Surrogate-model predictions

Compound & Space group & Case & Method & Remark & Result \\
\hline
alpha-quartz SiO2 & P3221 & C on O's site next to interstitial Fe & estimated HSE06 & shallow levels aren't counted & (+1/+2) charge transition level above the VBM 1.28 eV \\
2H-WS$_{2}$ & P6$_{3}$/mmc & pair made of Mo replacing W and the C interstitial & ML-HSE06 & shallow levels aren't counted & (+1/+2) charge transition level above the VBM 0.36 eV \\
HfO$_{2}$ & Pca2$_{1}$ & pair made of P replacing Hf and Sn replacing Hf & surrogate HSE06 & shallow levels aren't counted & (-5/-3) charge transition level above the VBM 5.35 eV \\
corundum (Al$_{2}$O$_{3}$) & - & pair made of Cd replacing Al and the Cu interstitial & ML-estimated HSE06 & shallow levels aren't counted & (+1/+2) charge transition level above the VBM 1.12 eV \\
BN & F-43m & W on B's site next to W on B's site & estimated HSE06 & shallow levels aren't counted & (-1/0) charge transition level above the VBM 4.9 eV \\
zinc-blende GaAs & - & pair made of Ni replacing Ga and a native As interstitial & ML-estimated HSE06 & shallow levels aren't counted & (0/+1) charge transition level above the VBM 0.28 eV \\
HfSiO4 & I41/amd & Ge on Si's site next to interstitial vanadium (V, which isn't a vacancy) & ML-estimated HSE06 & shallow levels aren't counted & (+2/+3) charge transition level above the VBM 2.38 eV \\
Si$_{2}$N$_{2}$O & Cmc2$_{1}$ & pair made of Cu replacing Si and Lu replacing Si & surrogate HSE06 & shallow levels aren't counted & (-1/0) charge transition level above the VBM 1.2 eV \\